Read every value below as a machine-learned estimate of what the stated method would give, not as a calculation or measurement. Some random noise has been added.

With the estimated HSE06 functional, the binding energy for P substituting for La as a nearest neighbour of one Na atom in an interstitial position in La2O3 (P-3m1) (remark: all defects neutral) works out to 0.7 eV.
Next is the first-neighbour pair formed by substitutional Zr on the Ge site and the Co_i defect in SiGe (F-43m), where estimated HSE06 puts the defect binding energy (pair and separate parts all uncharged, positive means bound) at 1.9 eV.
The estimated HSE06 result for the pair binding strength (energy by which the neutral pair lies below its separate neutral constituents) of the nearest-neighbour pair of Ru substituting for Si and the H interstitial in SiC (P63mc) is about 3.0 eV.
Q: What is the estimated HSE06 defect-defect binding energy for the F_Ge substitutional defect and one W atom in an interstitial position side by side in SiGe, ordered as zinc blende (the real alloy is random) (remark: all defects neutral)? A: about 2.5 eV.
Estimated r2SCAN work of separation after relaxation for the Bi(0001)/Sc-ended aluminium diboride-type ScB2(0001) junction incorporating 2.00 ML of Mg (remark: not checked against measurements): about 0.68 J/m2.
The estimated HSE06 value of the pair binding energy for Pt on the B sublattice in the first coordination shell of the F interstitial in bulk hexagonal BN (remark: all defects neutral) is 1.5 eV.
Question: For NbIr on SiGe(001) with In on the Si sublattice at the interface (remark: an idealized interface), what is the bulk-to-interface transfer energy (dopant energy at the best interface site minus that in the semiconductor) in estimated r2SCAN? Answer: -1.1 eV.
For reference, the estimated HSE06 pairing energy (isolated neutral defects minus neutral pair, positive if bound) for one In atom in place of a host Si atom in the first coordination shell of one Se atom in place of a host N atom in β-Si3N4 is 4.8 eV.
The neutral-pair binding energy (positive when the pair is more stable than its separate neutral parts) that estimated HSE06 assigns to Sc substituting for Si next to an extra O atom between lattice sites in SiGe is 0.70 eV.
As for a complex of a single C atom replacing O and the N-on-O substitution at nearest-neighbour separation in cuprite Cu2O, the pair binding energy (neutral charge states, negative if unbound) with estimated HSE06 comes out at -0.2 eV.
For the Sb-on-S substitution directly beside the Mo adatom in monolayer WS2, the neutral-state binding energy expected from estimated HSE06 is 1.5 eV.
Next is the TiN(001)/Ti-ended aluminium diboride-type TiB2(0001) boundary decorated with an amount of H equivalent to 0.09 ML (remark: not checked against measurements), where estimated r2SCAN puts the relaxed separation energy per unit area at 2.26 J/m2.
Method: estimated r2SCAN; property: interface segregation energy (lowest-energy interface site minus semiconductor bulk site); structure: C substituting for Si at the interface of Ti5Sn3 on Si(001) (remark: an idealized interface); value: -0.7 eV.
When baddeleyite-type HfO2(001) covered first with an amount of F equivalent to 1/3 ML and then with Ni(001) (remark: not checked against measurements) is treated with estimated r2SCAN, the interfacial work of separation (both surfaces relaxed, impurity retained by the one that binds it more strongly) is about 1.6 J/m².
Question: For In on a host lattice site at an interface site in the CuAl2 (relaxed from COD 9012196)/Ge(110) stack (remark: an idealized interface), what is the interfacial dopant segregation energy in estimated r2SCAN? Answer: about -0.71 eV.
In the estimated r2SCAN description of Sb substituting for Si at the interface of Si(110) with an overlayer of YCu5 (remark: an idealized interface), the segregation energy (final minus initial energy as the dopant leaves the semiconductor interior for the best interface site) is -1.2 eV.
